Rough figures, taken from calculations and perturbed at random

| crystal | system | functional | complex binding energy, O_C(+2) + v_C(0) → O_C–v_C(+2) [eV] |
|---|---|---|---|
| 3C-SiC | O on the C sublattice adjacent to an empty C lattice site | approximate HSE06 | 0.82 |